Estimated by a model fitted to DFT

I4/mmm Pt2Si (112) with a P63/mmc Cd (10-10) overlayer | ML-r²SCAN+rVV10 | work of separation W_sep 2.4 J m-2
P42/mnm MgF2 (100) with a Pnma Ni2Si (100) overlayer | ML-r²SCAN+rVV10 (remark: this method failed a lab check: work of separation) | work of separation W_sep 0.5 J m-2
P6/mmm ZrB2 (10-11) with a Fm-3m Co (100) overlayer | ML-r²SCAN+rVV10 | work of separation W_sep 3.8 J m-2
P63/mmc Er (10-11) with a P63/mmc ZrNi3 (10-10) overlayer | ML-r²SCAN+rVV10 | work of separation W_sep 3.8 J m-2
Pnma SrH2 (011) with a Fm-3m Li2O (111) overlayer | ML-r²SCAN+rVV10 | work of separation W_sep 0.4 J m-2
P-4m2 CdZnTe2 (100) [zincblende (110)] with a Fm-3m Ir (100) overlayer | ML-r²SCAN+rVV10 (remark: this method failed a lab check: work of separation) | work of separation W_sep 2.3 J m-2
Ru (0001) on top of Ca-terminated CaTiO3 (010) | ML-r²SCAN+rVV10 (remark: this method failed a lab check: a work of adhesion's change between two substrates) | work of separation W_sep 1.1 J m-2
P-3m1 SnSe2 (0001) with a P63/mmc NiSb (10-10) overlayer | ML-r²SCAN+rVV10 (remark: this method failed a lab check: work of separation) | work of separation W_sep 0.3 J m-2
R-3m NaErS2 (10-14) with a Fm-3m MgSe (100) overlayer | ML-r²SCAN+rVV10 | work of separation W_sep 1 J m-2
R-3m NaYS2 (10-14) with a Fm-3m Cu (110) overlayer | ML-r²SCAN+rVV10 (remark: this method failed a lab check: work of separation) | work of separation W_sep 1.1 J m-2
Na (110) on top of BaF2 (111) | ML-r²SCAN+rVV10 (remark: this method failed a lab check: a work of adhesion's change between two substrates) | work of separation W_sep 0.3 J m-2
R-3m YOF (01-12) with a P63/mmc La (0001) overlayer | ML-r²SCAN+rVV10 (remark: this method failed a lab check: work of separation) | work of separation W_sep 1.4 J m-2
Pm-3m HoTl(100) on P42/mnm TiO2(100) | ML-r²SCAN+rVV10 (remark: this method failed a lab check: work of separation) | work of separation W_sep 2.6 J m-2
P21/m Zn3Mo2O9 (001) with a R-3m Y2C (10-14) overlayer | ML-r²SCAN+rVV10 (remark: this method failed a lab check: work of separation) | work of separation W_sep 2.8 J m-2
Fm-3m NiSi2 (110) with a P-3m1 Ni2In3 (01-11) overlayer | ML-r²SCAN+rVV10 | work of separation W_sep 1.9 J m-2
F-43m BP (100) with a Fdd2 Ba3P4 (010) overlayer | ML-r²SCAN+rVV10 | work of separation W_sep 1.2 J m-2
P63/mmc SrCuAs (10-12) with a P63/mmc PtSb (10-10) overlayer | ML-r²SCAN+rVV10 (remark: this method failed a lab check: work of separation) | work of separation W_sep 1.2 J m-2
Fm-3m NaBr (100) with a P4/nmm HfSiS (001) overlayer | ML-r²SCAN+rVV10 (remark: this method failed a lab check: work of separation) | work of separation W_sep 0.2 J m-2
Pm-3m HfIr3 (111) with a P6/mmm YCo5 (11-21) overlayer | ML-r²SCAN+rVV10 | work of separation W_sep 4.3 J m-2
Fm-3m PtIn2 (111) with a P4/mmm FeNi (001) overlayer | ML-r²SCAN+rVV10 | work of separation W_sep 2.5 J m-2
P-3m1 SiTe2 (01-11) with a Fm-3m Au (100) overlayer | ML-r²SCAN+rVV10 | work of separation W_sep 1.2 J m-2
Pm-3m TbZn (110) with a Fm-3m NbC (100) overlayer | ML-r²SCAN+rVV10 | work of separation W_sep 2.3 J m-2
P63/mmc NiSb(10-10) on Pm-3m TiRu(110) | ML-r²SCAN+rVV10 | work of separation W_sep 2.6 J m-2
Fm-3m GeTe (110) with an I4/m Ti5Te4 (100) overlayer | ML-r²SCAN+rVV10 (remark: this method failed a lab check: work of separation) | work of separation W_sep 0.3 J m-2
Fm-3m CoSi2(110) on Fm-3m PrN(100) | ML-r²SCAN+rVV10 (remark: this method failed a lab check: work of separation) | work of separation W_sep 1.7 J m-2
P4/mmm MnIr(110) on P63/mcm Ti5Si3(10-10) | ML-r²SCAN+rVV10 | work of separation W_sep 4.6 J m-2
P4/nmm LaOF (100) with a Fm-3m Mg2Sn (111) overlayer | ML-r²SCAN+rVV10 | work of separation W_sep 1.2 J m-2
Fm-3m TiC (100) with a P6/mmm YB2 (11-20) overlayer | ML-r²SCAN+rVV10 | work of separation W_sep 2.3 J m-2
Fm-3m ZrB12 (111) with an I4/mcm Ir3Si (101) overlayer | ML-r²SCAN+rVV10 | work of separation W_sep 5.3 J m-2
P42/mnm TaO2(101) on R-3 NaBiO3(0001) | ML-r²SCAN+rVV10 (remark: this method failed a lab check: work of separation) | work of separation W_sep 5.2 J m-2
I4/mcm Ta2Si(101) on P41212 SiO2(001) | ML-r²SCAN+rVV10 (remark: this method failed a lab check: work of separation) | work of separation W_sep 2.5 J m-2
P-3m1 CaI2 (0001) with a R3m InGaZnO4 (11-20) overlayer | ML-r²SCAN+rVV10 | work of separation W_sep 0.3 J m-2